These calculated values have been blurred a little, so none is exact

| Compound | System | Functional | Remark | Migration energy (along [0 0 1]) [eV] |
|---|---|---|---|---|
| rutile TiO2 | +2 state of mobile interstitial Ca | approximate r2SCAN | The test that the top is a first-order saddle didn't settle | 0.76 |